# Approximate values from a learned model for possibly hypothetical materials (not simulated directly)

Ba4Ge3Sn (space group Pmm2, no. 25) was studied in ML-r2SCAN, where its shear modulus μ equals 18.8 GPa.

Within ML-r2SCAN, Sr3Ca on amorphous Al2O3 with 2 O/nm² between them (remark: a learned potential made the glass) is found to have an unrelaxed work of adhesion of 2.58 J m⁻².